Estimates, from a fitted model

ML-estimated enthalpy of formation from the elements [eV atom⁻¹]
LiGaH4 (I4_1/a), -0.15
Rb3Rh7, 0.19
Cs4HgCl6, -1.89
HfInRh2 (Fm-3m), -0.88
CoH2SSe5, -0.16
V3I2O12, -1.62
TlCl3, -0.82
Cs2TeO4, -1.65
Sc2Sn2O5, -2.75
Nd2TeSe2, -2.03
Li3HSe6Os3S, -0.58
I2O7, -0.14
CCuS3, -0.04
Te3Pb3W2O16, -1.55
Cu4.91W8.09, 0.14
PF3, -2.43